Estimates for ideal, clean interfaces

compound; functional; remark; work of separation [J/m^2]
cubic ScPd3 (111)/cubic GaAs (110); surrogate r²SCAN+rVV10; this method failed a lab check: work of separation; 1.94
Mg(0001) on YB-ended YB2(11−21) (aluminium diboride structure); surrogate r²SCAN+rVV10; this method has passed no lab check, and failed one on pairs that react; 1.76
B27-TiB (001)/δ-ZnCl2 (010); surrogate r²SCAN+rVV10; this method failed a lab check: work of separation; 2.13
orthorhombic TiSi (001)/marcasite-type CuSe2 (010); surrogate r²SCAN+rVV10; -; 1.87